Approximate values from a learned model for possibly hypothetical materials (not first-principles results):

Calculations on β-In0.25Ga1.75O3/β-Al1.25Ga0.75O3 on β-AlGaO3(−201) with an ML model of a dielectric-dependent hybrid + spin-orbit coupling (remark: this method failed a lab check) yield a conduction band step from β-In0.25Ga1.75O3 to β-Al1.25Ga0.75O3 of 1.20 eV.
With ML-r2SCAN+rVV10 with HSE06 band edges, we obtain for Pm-3m ScAl3(100) on Pnnm PtO2(110) (remark: this method failed a lab check) an n-type SBH of 0.93 eV.